Values estimated by a neural network for possibly hypothetical materials.

- interface of SrTiO3 with CaHfO3 on BScO3(001): an ML model of a dielectric-dependent hybrid + SOC (remark: this method failed a lab check) valence band offset ΔE_v (positive if lower in CaHfO3) 0.66 eV
- interface of MgS with CdxMg1−xS (x = 0.6875) on ZnSe(001): ML-HSE06 + SOC (remark: this method failed a lab check) conduction band offset ΔE_c (positive if lower in MgS) -1.10 eV
- rhombohedral Al4PdRuNi2 [R-3m, No. 166]: ML-r²SCAN formation energy from the elements -0.73 eV per atom
- monoclinic SiB2As4O11 [C2, No. 5]: ML-HSE06 (remark: without LO-TO splitting) ω_max(Γ) 1340 1/cm
- monoclinic Ge5SeS4 [Cm, No. 8], Ge vacancy: ML-DD-RSH-CAM (remark: further charges may be stable) (-1/0) charge transition level above the VBM 0.01 eV
- Hg0.625Cd0.375Se/Ge on Ge(001): ML-HSE06 + SOC (remark: this method failed a lab check) valence band offset ΔE_v (positive if lower in Ge) -0.51 eV
- amorphous As51Ge12Se37: ML-r²SCAN (remark: a learned potential made the glass) dielectric constant κ (static) 11.9
- cubic AgYGe [F-43m, No. 216], T = 300 K: ML-r²SCAN phonon thermal conductivity of the isotopically pure crystal 4.6 W m⁻¹ K⁻¹
- tetragonal TaCu2AgTe4 [P-42m, No. 111], H in an interstitial position: an ML model of the study of a defect (r²SCAN, against HSE06's band edges) (remark: further charges may be stable) E_f(defect) at E_F = (E_V + E_C)/2 for the most favorable chemical potentials 1.84 eV
- Nb2AlC on a CdZnTe2(001) substrate: ML-r²SCAN interface energy 0.50 J/m²
- hexagonal AlSc2Cu3O6 (10-12) [P63/mcm, No. 193]: ML-r²SCAN+U specific surface energy 1.29 J/m²
- monoclinic BiSbAl2O6 (110) [C2/c, No. 15], from the bulk band edges: ML-HSE06 VBM depth below vacuum 6.70 eV